| crystal | symmetry | system | theory | lattice contribution to the thermal conductivity with 100 nm grains [W/m·K] |
|---|---|---|---|---|
| AgHfO(PO4) | C2/c | at a temperature of 300 K | ML-r²SCAN | 1.47 |
| BiPSe2S2 | P-1 | at 300 K | ML-r2SCAN+rVV10 | 0.62 |
| Ca3Ga2P4 | C2/c | at a temperature of 300 K | ML-r²SCAN | 1.61 |
| Ba3Zn3AsP3 | Cc | at 300 K | ML-r2SCAN+rVV10 | 1.12 |
| CeBeF4 | Cm | at a temperature of 300 K | ML-r²SCAN | 1.97 |
| Mg3In2Se6 | R3 | at a temperature of 300 K | ML-r2SCAN+rVV10 | 1.92 |
| Mg4Ga4Te4Se3S3 | P-1 | at a temperature of 300 K | ML-r2SCAN+rVV10 | 1.97 |
| Cs3InAu4S8 | I-4 | at a temperature of 300 K | ML-r2SCAN+rVV10 | 0.420 |
| CdB2S4 | P2_1/c | at a temperature of 300 K | ML-r²SCAN | 1.59 |
| CeAsSe2Te2 | P-1 | at a temperature of 300 K | ML-r2SCAN+rVV10 | 0.73 |
| Cs3In2Sb3 | Cmcm | at a temperature of 300 K | ML-r²SCAN | 0.47 |
| Rb2MnTe2 | Ibam | at a temperature of 300 K | ML-r2SCAN+rVV10 | 0.72 |
| Ba2TaUN5 | P3m1 | at a temperature of 300 K | ML-r²SCAN | 3.44 |
| CuCrW2O8 | C2/c | at a temperature of 300 K | ML-r²SCAN | 2.85 |
| Al4SbAs3 | P-43m | at 300 K | ML-r2SCAN+rVV10 | 16.8 |
| CsTiAgS3 | Cmcm | at 300 K | ML-r2SCAN+rVV10 | 1.43 |